Estimated by a model fitted to DFT

1. Tc(10-10)/CaAg(010) interface: ML-r²SCAN+rVV10 W_sep 2.3 J/m2
2. Ni3Se2(01-12)/Ba2ZnN2(110) interface: ML-r²SCAN+rVV10 (remark: this method failed a lab check: work of separation) W_sep 0.7 J/m2
3. P-421m AgYTe2(001) on R-3c IrF3(10-14): ML-r²SCAN+rVV10 W_sep 2.2 J/m2
4. Fm-3m Rb2Se(111) on F-43m GaAs(110): ML-r²SCAN+rVV10 W_sep 0.2 J/m2